Predictions of a model fitted to DFT for known or invented materials (not first-principles results):

| crystal | symmetry | system | functional | remark | result |
|---|---|---|---|---|---|
| RhAs/AlN(0001) stack | - | - | ML-r2SCAN meta-GGA | - | interface energy 1.98 J/m² |
| Be₂Nb₂O₇ | Cmc2₁ | nitrogen-for-oxygen substitution | ML-HSE06 hybrid DFT | further charges may be stable | transition level above valence band (0/-1) 1.97 eV |